Surrogate-model predictions for known or invented materials (not calculations)

When a film of δ-NbN(100) on orthorhombic Sr₂Si(001) is calculated with ML-r2SCAN+rVV10 (remark: this method failed a lab check), the work of separation is 1.09 J/m².